Bi₂CsDyTe₅ (space group Pnma); ML-r2SCAN (remark: 4f levels left out); estimated E_gap 1.27 eV
ordered Hg₀.₂₅Cd₀.₅Mg₀.₂₅O (space group P3m1), neutral missing Cd atom (V_Cd), Cd-rich; ML-r2SCAN; E_form 5.03 eV
C₁₂H₁₂Br₂CdP₂S₂ (space group P1̄), missing C atom (V_C); ML-HSE06 (remark: further charges may be stable); (+/0) CTL above the VBM 0.30 eV
ClInSb₂Se₄ (space group C2/m), Cl antisite on the Se site (Cl_Se), in the growth that favours it most; ML-r2SCAN+rVV10 with HSE06 band edges (remark: further charges may be stable); formation energy with the Fermi level at midgap 0.02 eV
Sr3Pt8Cu (space group Pm); ML-r2SCAN; estimated E_gap 0.00 eV
(302) Sb₂Zr₃ surface (space group Pnma); ML-r2SCAN; surface energy γ 1.32 J/m^2
IO₇Sc₃ (space group C222₁); ML-r2SCAN; mh 2.16 m0
film of Pt₃Sn(111) on SiC(101̄0) (4H structure); ML-r2SCAN+rVV10 with HSE06 band edges; n-type barrier height 1.88 eV
GdMn3ZnGa2Ir (space group Cmcm); ML-r2SCAN, quasi-harmonic to first order; average linear CTE at room temperature (r2SCAN) 13.2 10⁻⁶/K
Cu₂GeS₄Sr (space group P3₁21), Cu antisite on the Ge site (Cu_Ge), in the growth that favours it most; ML-r2SCAN with HSE06 band edges (remark: further charges may be stable); formation energy with the Fermi level at midgap 0.84 eV
BeAu/6H-SiC(0001) contact; ML-r2SCAN; interface energy E_int 1.53 J/m^2
KTa₀.₅Nb₀.₅O₃/NaSbO₃ heterostructure (substrate: SrTiO₃(001)); an ML model of a dielectric-dependent hybrid + SOC (remark: this method failed a lab check); CBO (NaSbO₃ relative to KTa₀.₅Nb₀.₅O₃) -0.67 eV
Mg₄SiTe₈Zn₂ (space group P4̄3m); ML-DD-r2SCANH with spin-orbit coupling; estimated E_gap 1.90 eV
InAs₀.₈₁₂₅P₀.₁₈₇₅/In₀.₃₁₂₅Al₀.₆₈₇₅As₀.₁₂₅Sb₀.₈₇₅ heterostructure (substrate: InP(001)); ML-HSE06 + SOC (remark: this method failed a lab check); CBO (In₀.₃₁₂₅Al₀.₆₈₇₅As₀.₁₂₅Sb₀.₈₇₅ relative to InAs₀.₈₁₂₅P₀.₁₈₇₅) 0.99 eV
single-layer TiS₃ contacted by Ir(111); ML-r2SCAN+rVV10 with HSE06 band edges (remark: this method failed a lab check); n-type barrier height 0.16 eV
ordered Al₂ZnSb₀.₆P₀.₄Pd₂ (space group P6₃mc); ML-PBEsol; ΔHf -0.55 eV/atom
OsO₂/Si(001) contact, with segregated N; ML-r2SCAN; interface energy E_int -3.70 J/m^2
amorphous Sb14Se38Te48; an ML model of a learned potential; mass density 5.42 g/cm^3
Al₂₁IrMg₁₄Pt₇Ti₃ (space group Immm); ML-r2SCAN; Drude plasma energy ħΩ_p 2.55 eV
Co₃Ge₅Ho₂ (space group C2/c); ML-r2SCAN (remark: 4f levels left out); estimated E_gap 0.00 eV
ScGe2Te3 (space group C2/m), (110) surface; ML-r2SCAN; ionization potential 4.81 eV
In₀.₅Ga₀.₅P/Al₀.₅₆₂₅Ga₀.₄₃₇₅As₀.₆₂₅Sb₀.₃₇₅ heterostructure (substrate: InP(001)); ML-HSE06 + SOC (remark: this method failed a lab check); VBO (In₀.₅Ga₀.₅P relative to Al₀.₅₆₂₅Ga₀.₄₃₇₅As₀.₆₂₅Sb₀.₃₇₅) -0.36 eV
body-centered cubic V(110)/tetragonal SrWO₄(112) interface, lattice match 2; ML-r2SCAN+rVV10 (remark: this method failed a lab check); ideal work of separation 1.88 J/m^2
K₀.₅Ag₀.₅TaO₃/PbZr₀.₂₅Ge₀.₇₅O₃ heterostructure (substrate: LSAT(001)); an ML model of a dielectric-dependent hybrid + SOC (remark: this method failed a lab check); CBO (PbZr₀.₂₅Ge₀.₇₅O₃ relative to K₀.₅Ag₀.₅TaO₃) 0.28 eV